Machine-learning estimates.

We ran ML-r2SCAN on orthorhombic AlS(SH) (space group Pnma, orthorhombic) and found that its mh* is 1.03 m_e. When LuHfSn2 (space group P4/nmm) is calculated with ML-r2SCAN, the bulk elastic modulus is 86 GPa. When gallium nitride/CdxZn1−xO (x = 0.25) grown on GaN(0001) is calculated with ML-HSE06+SOC (remark: this method failed a lab check), the conduction band offset ΔEc (positive if lower in the first layer) is -0.93 eV. When cubic hafnium oxide (111) grown on orthorhombic barium disilicate (100) is calculated with ML-r2SCAN+rVV10 with HSE06 band edges, the valence band offset ΔEv (positive if lower in the substrate) is -1.71 eV. We ran ML-r2SCAN on tetragonal TaNbCrMn (space group P4mm, tetragonal) and found that its bulk elastic modulus is 221 GPa. We ran ML-r2SCAN on PdPtZn3Si (space group F-43m) and found that its estimated electronic band gap is 0.00 eV. We ran an ML model of a dielectric-dependent hybrid+SOC on KNbO3/BaZr0.75Sn0.25O3 on BaZrO3(001) (remark: this method failed a lab check) and found that its valence band offset ΔEv (positive if lower in the second layer) is 0.71 eV. We ran ML-r2SCAN on Si23.9Al8Ti2.8O65.3 glass (remark: a learned potential made the glass) and found that its form. energy is -2.96 eV atom⁻¹. We ran ML-r2SCAN+rVV10 with HSE06 band edges on the monolayer molybdenum disulfide/AuIn2(111) interface (remark: this method failed a lab check) and found that its Schottky barrier to the conduction band is 0.42 eV. When a-Ti0.7Al0.3O1.85 in contact with gallium arsenide is calculated with ML-r2SCAN with hybrid band edges, after melting in r2SCAN (remark: this method failed a lab check), the ΔEc (insulator relative to the semiconductor) is 0.83 eV. We ran ML-r2SCAN on In23.9Pb11.5Zr5.8O58.8 glass (remark: a learned potential made the glass) and found that its static relative permittivity is 19.4. We ran ML-r2SCAN+rVV10 on triclinic AgIn4BiTe8 (space group P-1, triclinic) and found that its bulk elastic modulus is 24.5 GPa.